Machine-learning estimates, not calculations

ML-estimated HSE06 run on zinc-blende GaAs in F-43m, cubic, (Se_As + Vac_Ga) complex finished: binding energy (positive if they attract) (Se_As(+1) + v_Ga(-3) → Se_As–v_Ga(-2)) = 1.41 eV
surrogate HSE06 run on sinoite (Si2N2O), (C_Si + Zn_Si) complex finished: binding energy (positive if they attract) (C_Si(0) + Zn_Si(0) → C_Si–Zn_Si(0)) = 1.15 eV
surrogate HSE06 run on baddeleyite (ZrO2), (Ta_Zr + Li_i) complex finished: binding energy (positive if they attract) (Ta_Zr(0) + Li_i(+1) → Ta_Zr–Li_i(+1)) = 0.14 eV
surrogate HSE06 run on monoclinic HfO2, (Mo_Hf + Ta_Hf) complex finished: binding energy (positive if they attract) (Mo_Hf(0) + Ta_Hf(0) → Mo_Hf–Ta_Hf(0)) = 0.23 eV
surrogate HSE06 run on 3C-SiC in F-43m, Ge on Si's site next to O on C's site finished: binding energy (positive if they attract) (Fermi level at mid-gap) = 0.1 eV
surrogate HSE06 run on c-Si, (Co_i + Li_i) complex finished: binding energy (positive if they attract) (Co_i(0) + Li_i(+1) → Co_i–Li_i(+1)) = 0.13 eV
surrogate HSE06 run on wurtzite AlN in P63mc, hexagonal, (Vac_Al + Vac_Al) complex finished: binding energy (positive if they attract) (v_Al(-3) + v_Al(-3) → v_Al–v_Al(-6)) = -2.89 eV
ML-HSE06 run on HfZrO4 in Pc, Be on Hf's site next to Ga on Hf's site, an ordered alloy finished: binding energy (positive if they attract) (Be_Hf(+1) + Ga_Hf(-1) → Be_Hf–Ga_Hf(0)) = 1.19 eV
ML-predicted HSE06 run on alpha-GaN, (P_N + Na_i) complex finished: binding energy (positive if they attract) (Fermi level at the valence band's top) = 0.06 eV
ML-estimated HSE06 run on CuAu-type In0.5Ga0.5As, (Ge_In + La_Ga) complex, chemically ordered alloy finished: binding energy (positive if they attract) (Ge_In(+1) + La_Ga(0) → Ge_In–La_Ga(+1)) = 0.19 eV
surrogate HSE06 run on beta-Ga2O3 in C2/m, interstitial Cl next to interstitial H finished: binding energy (positive if they attract) (Fermi level at the conduction band's bottom) = 1.05 eV
surrogate HSE06 run on tetragonal rutile SnO2, (Ga_Sn + P_O) complex finished: binding energy (positive if they attract) (Fermi level at the valence band's top) = 2.52 eV